Machine-learning estimates, not calculations

[ML-r²SCAN+rVV10] P63/mmc Cd(10-11) on P-62m Pd2Ge(11-21): work of separation = 2.08 J/m^2
[ML-r²SCAN+rVV10] orthorhombic Hf3AlN(001)/rhombohedral PdCoO2(01-12) interface: work of separation = 3.73 J/m^2
[ML-r²SCAN+rVV10] Imma BaAg2(112) on P21/m MoTe2(001): work of separation = 0.97 J/m^2
[ML-r²SCAN+rVV10] cubic Th(100)/cubic BaSnO3(100) interface (remark: this method failed a lab check: work of separation): work of separation = 3.08 J/m^2
[ML-r²SCAN+rVV10] hexagonal YbSi2(10-11)/cubic KMgH3(110) interface (remark: this method failed a lab check: work of separation): work of separation = 1.06 J/m^2
[ML-r²SCAN+rVV10] hexagonal Be(0001)/tetragonal PtS(110) interface (remark: this method failed a lab check: work of separation): work of separation = 2.15 J/m^2
[ML-r²SCAN+rVV10] orthorhombic Y3Ge4(001)/orthorhombic Pd7Se4(110) interface: work of separation = 3.07 J/m^2
[ML-r²SCAN+rVV10] cubic HfMo2(111)/cubic Ta(110) interface: work of separation = 5.72 J/m^2
[ML-r²SCAN+rVV10] Pb(001) on WB(110) (α-MoB structure) (remark: this method has passed no lab check, and failed one on pairs that react): work of separation = 1.46 J/m^2
[ML-r²SCAN+rVV10] I4/mmm ZrH2(112) on P63/mmc La(0001): work of separation = 2.17 J/m^2
[ML-r²SCAN+rVV10] orthorhombic Cu2MgSiSe4(010)/tetragonal AgGaS2(101) interface: work of separation = 0.38 J/m^2
[ML-r²SCAN+rVV10] Ir(001)/LaGaO3(100) (remark: this method failed a lab check: a work of adhesion's change between two substrates): work of separation = 1.99 J/m^2